Estimated by a model fitted to DFT

crystal  functional  remark  result
C2/m Ga$_4$GeO$_8$ (001) on top of P$\bar{4}$3m Cu$_3$TaTe$_4$ (100)  ML-r2SCAN+rVV10  -  work of separation per unit area 0.6 J/m^2
I4/mcm TiSb$_2$ (112) on top of P6$_3$/mmc Na$_3$Sb (0001)  ML-r2SCAN+rVV10  this method failed a lab check: work of separation  work of separation per unit area 0.9 J/m^2
I4/m Nb5Te4(110) on P63/m Si3N4(10-10)  ML-r2SCAN+rVV10  this method failed a lab check: work of separation  work of separation per unit area 1.1 J/m^2
Pnma YF$_3$ (010) on top of Im$\bar{3}$ CoSb$_3$ (110)  ML-r2SCAN+rVV10  -  work of separation per unit area 0.5 J/m^2
P6$_3$/mmc RhTe (10$\bar{1}$0) on top of Fm$\bar{3}$m TbTe (100)  ML-r2SCAN+rVV10  -  work of separation per unit area 1.1 J/m^2
P$\bar{3}$m1 TiTe$_2$ (0001) on top of Fd$\bar{3}$m ScNi$_2$ (110)  ML-r2SCAN+rVV10  -  work of separation per unit area 2.1 J/m^2
I4/mmm Pt$_2$Si (112) on top of Ia$\bar{3}$ Pr$_2$O$_3$ (110)  ML-r2SCAN+rVV10  this method failed a lab check: work of separation  work of separation per unit area 1.8 J/m^2
F$\bar{4}$3m GaAs (110) on top of Fm$\bar{3}$m Na$_2$S (111)  ML-r2SCAN+rVV10  -  work of separation per unit area 0.3 J/m^2
Fm$\bar{3}$m CrN (100) on top of Pmmm KAuO$_2$ (010)  ML-r2SCAN+rVV10  -  work of separation per unit area 0.4 J/m^2
Pm-3m YbHg(110) on Pbcm TlF(100)  ML-r2SCAN+rVV10  this method failed a lab check: work of separation  work of separation per unit area 0.8 J/m^2
P6$_3$/mmc BaAgP (10$\bar{1}$0) on top of P2$_1$2$_1$2$_1$ BeO$_2$H$_2$ (001)  ML-r2SCAN+rVV10  -  work of separation per unit area 0.7 J/m^2
Fd$\bar{3}$m LaRh$_2$ (111) on top of Fd$\bar{3}$m LuRh$_2$ (111)  ML-r2SCAN+rVV10  -  work of separation per unit area 4 J/m^2
P6$_3$/mmc Er (0001) on top of P6/mmm ZrB$_2$ (0001)  ML-r2SCAN+rVV10  -  work of separation per unit area 4.8 J/m^2
Pnma Ir$_2$Si (001) on top of Pnma Cr$_3$C (011)  ML-r2SCAN+rVV10  -  work of separation per unit area 5 J/m^2
R$\bar{3}$m PdCoO$_2$ (0001) on top of Pm$\bar{3}$m PrHg (110)  ML-r2SCAN+rVV10  -  work of separation per unit area 4.3 J/m^2
P6/mmm ThNi$_2$ (0001) on top of Fm$\bar{3}$m Co (111)  ML-r2SCAN+rVV10  -  work of separation per unit area 3.9 J/m^2
P6$_3$/mmc Nb$_2$GaC (0001) on top of Fd$\bar{3}$m Ge (111)  ML-r2SCAN+rVV10  this method failed a lab check: work of separation  work of separation per unit area 3.4 J/m^2
P2$_1$2$_1$2 Pd$_7$Se$_4$ (110) on top of Pmc2$_1$ AlGaN$_2$ (010) [wurtzite (10-10)]  ML-r2SCAN+rVV10  this method failed a lab check: work of separation  work of separation per unit area 1.7 J/m^2
Pm$\bar{3}$m SrHg (111) on top of P6$_3$/mmc Hf$_3$Al$_3$C$_5$ (0001)  ML-r2SCAN+rVV10  -  work of separation per unit area 1.9 J/m^2
Pm$\bar{3}$m ScPt$_3$ (111) on top of Pm$\bar{3}$m HfIr$_3$ (111)  ML-r2SCAN+rVV10  -  work of separation per unit area 5.4 J/m^2
R-3m PtCoO2(0001) on Pm-3m PrMg(111)  ML-r2SCAN+rVV10  -  work of separation per unit area 5.3 J/m^2
Ca(001) on TiSi2(111) (C49 structure)  ML-r2SCAN+rVV10  this method has passed no lab check, and failed one on pairs that react  interface separation energy 2 J/m^2
R$\bar{3}$m NaYS$_2$ (10$\bar{1}$4) on top of Pbca HfO$_2$ (010)  ML-r2SCAN+rVV10  -  work of separation per unit area 1 J/m^2
R$\bar{3}$m PtCoO$_2$ (0001) on top of Im$\bar{3}$m W (110)  ML-r2SCAN+rVV10  -  work of separation per unit area 7.1 J/m^2
P6/mmm TaB$_2$ (10$\bar{1}$2) on top of Immm V$_3$B$_4$ (001)  ML-r2SCAN+rVV10  -  work of separation per unit area 5.8 J/m^2
F$\bar{4}$3m BN (110) on top of I$\bar{4}$2d CuAlS$_2$ (110)  ML-r2SCAN+rVV10  -  work of separation per unit area 1.1 J/m^2
P6$_3$/mmc Zr (0001) on top of Pm$\bar{3}$m YAg (111)  ML-r2SCAN+rVV10  -  work of separation per unit area 2.5 J/m^2
Fm-3m PtIn2(111) on P6/mmm NbB2(0001)  ML-r2SCAN+rVV10  -  work of separation per unit area 3 J/m^2
Pm-3n Nb3Te(110) on F-43m AlP(110)  ML-r2SCAN+rVV10  this method failed a lab check: work of separation  work of separation per unit area 3.4 J/m^2
Pm$\bar{3}$m HoTl (111) on top of Pmmn CuTe (001)  ML-r2SCAN+rVV10  -  work of separation per unit area 1.4 J/m^2
Ibam Ti$_6$Ge$_5$ (110) on top of Fm$\bar{3}$m Au (100)  ML-r2SCAN+rVV10  -  work of separation per unit area 2.9 J/m^2
Pm$\bar{3}$m LiTl (111) on top of P3$_1$12 V$_6$C$_5$ (0001)  ML-r2SCAN+rVV10  -  work of separation per unit area 2.5 J/m^2